Estimated by a model fitted to DFT

Task: estimate the ML-predicted r2SCAN+rVV10 result for La(001) on B-ended AlB2(0001) (aluminium diboride structure) (remark: this method has passed no lab check, and failed one on pairs that react).
Answer: separation work 3.55 J/m^2

Task: estimate the ML-predicted r2SCAN+rVV10 result for I4/mmm NbPd3(001) on Fm-3m BaO(100) (remark: this method failed a lab check: work of separation).
Answer: ideal work of separation (W_sep) 2.36 J/m^2

Q: What does ML-predicted r2SCAN+rVV10 give for UO₃(100) (Pm-3m) on BN(100) (F-43m)?
A: The ideal work of separation (W_sep) is 1.77 J/m^2.

Task: estimate the ML-predicted r2SCAN+rVV10 result for Pd(100) (Fm-3m) on GaSe(0001) (P6₃/mmc) (remark: this method failed a lab check: work of separation).
Answer: ideal work of separation (W_sep) 1.13 J/m^2

Task: estimate the ML-predicted r2SCAN+rVV10 result for LaCu₂(0001) (P6/mmm) on BaAl₂O₄(0001) (P6₃22) (remark: this method failed a lab check: work of separation).
Answer: ideal work of separation (W_sep) 1.61 J/m^2

Q: What does ML-predicted r2SCAN+rVV10 give for NiB(010) (Cmcm) on GeTe(11-20) (R3m) (remark: this method failed a lab check: work of separation)?
A: The ideal work of separation (W_sep) is 1.33 J/m^2.

Q: What does ML-predicted r2SCAN+rVV10 give for Fm-3m Yb(100) on Pnnm RuP2(101) (remark: this method failed a lab check: work of separation)?
A: The ideal work of separation (W_sep) is 2.77 J/m^2.

Q: What does ML-predicted r2SCAN+rVV10 give for P63/mmc PdTe(10-10) on Pm-3m NdCd(100)?
A: The ideal work of separation (W_sep) is 2.64 J/m^2.

Task: estimate the ML-predicted r2SCAN+rVV10 result for Hf₅Te₄(110) (I4/m) on Cu₂CdSnTe₄(101) (I-42m) (remark: this method failed a lab check: work of separation).
Answer: ideal work of separation (W_sep) 0.99 J/m^2

Task: estimate the ML-predicted r2SCAN+rVV10 result for P4/mmm CuAu(001) on Fd-3m Bi2Ru2O7(100).
Answer: ideal work of separation (W_sep) 2.02 J/m^2

Q: What does ML-predicted r2SCAN+rVV10 give for AgGaTe₂(101) (I-42d) on Ta₂O₅(100) (C2/c)?
A: The ideal work of separation (W_sep) is 0.34 J/m^2.

Q: What does ML-predicted r2SCAN+rVV10 give for PrSF(001) (P4/nmm) on MoSe₂(0001) (P6₃/mmc)?
A: The ideal work of separation (W_sep) is 0.32 J/m^2.

Q: What does ML-predicted r2SCAN+rVV10 give for NdMg₂(111) (Fd-3m) on Fe₃O₄(111) (Fd-3m)?
A: The ideal work of separation (W_sep) is 3.4 J/m^2.

Q: What does ML-predicted r2SCAN+rVV10 give for LaGaO₃(110) (Pnma) on WS₂(0001) (P6₃/mmc)?
A: The ideal work of separation (W_sep) is 0.35 J/m^2.

Q: What does ML-predicted r2SCAN+rVV10 give for Fm-3m HfC(100) on I-42d AgGaTe2(101) (remark: this method failed a lab check: work of separation)?
A: The ideal work of separation (W_sep) is 0.78 J/m^2.

Task: estimate the ML-predicted r2SCAN+rVV10 result for P63/mmc ZrNi3(10-11) on Fm-3m VH2(111).
Answer: ideal work of separation (W_sep) 3.4 J/m^2

Task: estimate the ML-predicted r2SCAN+rVV10 result for GeTe(11-20) (R3m) on CuAlTe₂(110) (I-42d).
Answer: ideal work of separation (W_sep) 0.74 J/m^2

Task: estimate the ML-predicted r2SCAN+rVV10 result for TaN(11-20) (P-6m2) on TbAs(100) (Fm-3m).
Answer: ideal work of separation (W_sep) 2.2 J/m^2

Q: What does ML-predicted r2SCAN+rVV10 give for Hf₂Si(101) (I4/mcm) on Ir(100) (Fm-3m)?
A: The ideal work of separation (W_sep) is 5.44 J/m^2.

Q: What does ML-predicted r2SCAN+rVV10 give for I4/mmm In(101) on P-3m1 ZrS2(0001) (remark: this method failed a lab check: work of separation)?
A: The ideal work of separation (W_sep) is 0.54 J/m^2.

Task: estimate the ML-predicted r2SCAN+rVV10 result for Ta(110) (Im-3m) on Mo₃B₂(201) (P4/mbm).
Answer: ideal work of separation (W_sep) 5.21 J/m^2

Q: What does ML-predicted r2SCAN+rVV10 give for NdZn(111) (Pm-3m) on Na₃As(0001) (P6₃/mmc) (remark: this method failed a lab check: work of separation)?
A: The ideal work of separation (W_sep) is 1.31 J/m^2.

Task: estimate the ML-predicted r2SCAN+rVV10 result for Pm-3m Ba3SnO(100) on Pnma MoO3(100) (remark: this method failed a lab check: work of separation).
Answer: ideal work of separation (W_sep) 2.38 J/m^2

Task: estimate the ML-predicted r2SCAN+rVV10 result for TaMoN(001) (P4/nmm) on CaP(10-10) (P-62m) (remark: this method failed a lab check: work of separation).
Answer: ideal work of separation (W_sep) 1.44 J/m^2